Surrogate-model predictions for materials that may not exist (not calculations).

According to ML-r2SCAN, Ac4Mg5Cu12O17 (P-42c) has an electron effective mass of 0.76 m0.
According to ML-r2SCAN, amorphous W-B-Si (31 at.% B and 21 at.% Si, balance W) (remark: a learned potential made the glass) has an energy of formation of 0.08 eV atom⁻¹.
According to ML-r2SCAN, amorphous Hf84In16 oxynitride with 15% N (remark: a learned potential made the glass) has a DC dielectric constant of 20.6.
According to ML-RPBE, a (11-20) slab of BiSc2Te (No. 166) has a workfunction of 3.54 eV.
At the ML-HSE06 with spin-orbit coupling where it matters, averaged at 300 K, over all directions level, UInBa2S6 (No. 147) shows an average hole effective mass (HSE06) of 4.2 m0.
At the ML-r2SCAN level, Nb2AlC on Si(110) shows an interfacial energy of 0.28 J/m2.
At the ML-r²SCAN+U and HSE06 level, HfNiSr3O6 (No. 167) shows an optical dielectric constant of 3.77.
According to ML-r2SCAN, Zr4BC3 (Pm-3m) has a plasma energy of 3.93 eV.